Estimated by a model fitted to DFT

When Ge_i^-2 in CaF2 (Fm-3m) (fluorite-type) is calculated with ML-estimated r2SCAN, the rate-limiting migration barrier is 1.03 eV. We ran estimated r2SCAN on Sn in interstitial configuration in charge state +2 in bixbyite Sc2O3 and found that its migration energy is 1.65 eV. When Co_int^+3 in Si (diamond-cubic) is calculated with ML-HSE06, the migration barrier is 1.12 eV. When interstitially diffusing N, q = -3 in HfO2 (polar orthorhombic) is calculated with ML-predicted HSE06, the migration energy is 1.31 eV. We ran estimated r2SCAN on the 0 state of the Te_O–V_O complex in MgO (rock-salt) and found that its migration barrier is 4.88 eV. When P atom at an interstitial site carrying total charge -1 in wurtzite BeO is calculated with surrogate r2SCAN, the migration barrier is 1.5 eV. We ran surrogate r2SCAN on substitutional Mn on the Al sublattice diffusing with a Al vacancy in the -4 charge state in α-Al2O3 and found that its migration energy is 2.4 eV. We ran surrogate HSE06 on Al(i) [+3] in zinc-blende ZnS and found that its energy barrier for diffusion (excluding formation) is 1.51 eV. When As substituting Si and migrating via a Si vacancy in charge state +2 in 3C-SiC is calculated with ML-r2SCAN, the energy barrier for diffusion (excluding formation) is 6.02 eV. When Zn_Ir with a neighbouring V_Ir in Ir (fcc) is calculated with ML-predicted r2SCAN, the migration barrier is 2.33 eV. When mobile interstitial Al in the 0 charge state in GaAs (zinc-blende) is calculated with ML-predicted HSE06, the migration energy is 1.32 eV. When migration of interstitial nickel in SiGe (F-43m) (ordered zinc-blende, charge +1) is calculated with ML-estimated HSE06, the migration barrier is 0.3 eV.